According to ML-DFT (r2SCAN), RbCaF₃ (Pmmn) has a static dielectric constant ε0 of 8.4.

At the ML-r2SCAN+rVV10 level, SnAs₂ (2L) (remark: this method failed a lab check) shows a work of separation W_sep of 0.350 J/m2.

At the ML model of the study of a defect (r2SCAN+rVV10, against HSE06's band edges, with one trapped carrier's self-interaction removed) level, Ag substituting for Be in tetragonal Be6CdHgSe8 (I-42m) (remark: further charges may be stable) shows a formation energy of the defect with the Fermi level at mid-gap, under growth conditions that favour it of 0.02 eV.

At the ML model of the study of a defect (r2SCAN, against HSE06's band edges) level, the Csᵢ defect in Cd₄As₂Se (I4̄m2) (remark: further charges may be stable) shows a formation energy of the defect with the Fermi level at mid-gap, under growth conditions that favour it of 1.56 eV.

At the ML-r2SCAN+rVV10 with HSE06 band edges level, γ-Li₃PO₄(101) with a face-centered cubic Rh(111) overlayer, fit 2 (remark: this method failed a lab check) shows a Schottky barrier Φn of 4.04 eV.

At the ML-r2SCAN+rVV10 with HSE06 band edges level, Bi₂Se₃ monolayer/Ti₂CCl₂ (remark: this method failed a lab check) shows a Schottky barrier Φn of -0.57 eV.

According to ML-DFT (r2SCAN), Rb₂Cu₃RhF₁₂ (R3̄m) has an E_form of -2.14 eV/atom.

According to ML-DFT (r2SCAN), Y₃Rh₄Ga₂(201̄) surface (C2/m) has a workfunction of 3.19 eV.

At the ML-DFT (r2SCAN) level, SrPt2Bi2 (P4/nmm) shows a plasma energy of 4.01 eV.

According to ML-DFT (r2SCAN), CaY₂O₄ (Cmcm) has a predicted energy band gap of 3.57 eV.

According to ML-DFT (r2SCAN), the interface between ZnSi and HfO₂, interfacial oxygen 4.5 nm⁻² (remark: a learned potential made the glass; this method failed a lab check) has an effective work function of 3.92 eV.

At the ML model of a dielectric-dependent hybrid with spin–orbit coupling level, the Ba₀.₅Pb₀.₅Hf₀.₂₅Ti₀.₇₅O₃/KTaO₃ heterojunction (substrate: BiScO₃(001)) (remark: this method failed a lab check) shows a hole barrier from Ba₀.₅Pb₀.₅Hf₀.₂₅Ti₀.₇₅O₃ into KTaO₃ of 0.63 eV.

According to ML-DFT (r2SCAN), Y₄Pd₂InGe₄ (C2/m) has a predicted energy band gap of 0.00 eV.

According to ML-r2SCAN+rVV10, Pm-3m BaZrO3(110) on Pnma TiSi(110) (remark: this method failed a lab check) has a W_sep of 1.69 J/m2.

At the ML-DFT (r2SCAN) level, HgCd₂Se₃ (Fdd2) (at 300 kelvin) shows a κ_lat without phonon-isotope scattering of 0.71 W m⁻¹ K⁻¹.

At the ML-DFT (r2SCAN) level, Na₅AgP₂ (Pnna) (temperature: 300) shows an isotopically pure average lattice thermal conductivity at 300 K (r2SCAN, BTE) of 1.06 W m⁻¹ K⁻¹.

According to ML-r2SCAN+rVV10, amorphous Hf50Zr35Ca15 oxide (remark: a learned potential made the glass) has a formation energy per atom (E_form) of -3.67 eV/atom.

According to ML-hybrid DFT (HSE06), Ga₂Ge₂O₇ (C2/m) has a predicted energy band gap of 4.61 eV.

At the ML-r2SCAN and r2SCAN+rVV10 level, Sr2MgBi2 (Cmc21) shows a static dielectric constant ε0 of 16.4.

According to ML-hybrid DFT (HSE06), amorphous Ti49Si37Y14 oxide (remark: a learned potential made the glass) has a predicted band gap (tail states included) of 4.36 eV.

At the ML-r2SCAN+rVV10 level, Fd-3m Ge(110) on Pnma Ca2GeO4(100) (remark: this method failed a lab check) shows a W_sep of 0.68 J/m2.

According to ML-r2SCAN+rVV10, In3PTe3 (Cc) has a hole mass of 0.54 m0.

At the ML-DFT (r2SCAN) level, amorphous S50Ta35Y15 oxynitride with 12% N (remark: a learned potential made the glass) shows a formation energy per atom (ΔEf) of -2.49 eV/atom.

According to ML-DFT (r2SCAN), Sc₂Pd₂Al (C2/c) has an E_form of -0.84 eV/atom.

At the ML-DFT (r2SCAN) level, melt-quenched amorphous AlScSiTaON (16.7 at.% Al, 10.3 at.% Sc, 9.1 at.% Si, 3.6 at.% Ta, 45.2 at.% O and 15.1 at.% N) (remark: a learned potential made the glass) shows a formation energy per atom (ΔEf) of -2.68 eV/atom.

According to ML-DFT (r2SCAN), melt-quenched amorphous silicon strontium oxide (Sr/(Si+Sr) = 0.37) (remark: a learned potential made the glass) has a predicted band gap (tail states included) of 4.31 eV.

According to ML-r2SCAN+rVV10, BiOBr monolayer/Ti(112̄0) has an unrelaxed work of separation W_sep of 1.77 J/m2.

At the ML-DFT (r2SCAN) level, melt-quenched amorphous Si₀.₆₇N₀.₃₃:H (6 at.% H, 2.860 g/cm3) (remark: a learned potential made the glass) shows a static relative permittivity of 14.4.

According to ML-PBEsol with spin–orbit coupling, Zn₃Sn (Pmmn) has an electron-phonon resistivity at 300 K of 11.0 micro-ohm cm.

At the ML-r2SCAN+rVV10 with HSE06 band edges level, Cr on Ti's site in Ba2TiS4 (P21/m) (remark: further charges may be stable) shows an acceptor level (0/-1) above Ev of 2.37 eV.

At the ML-r2SCAN+rVV10 with HSE06 band edges level, Al(111) deposited on CaZrO₃(001) shows a Schottky barrier Φn of 1.17 eV.

At the ML-r2SCAN+U level, CsLaTa₂O₇ (Cm) shows an average electron effective mass of 0.71 m0.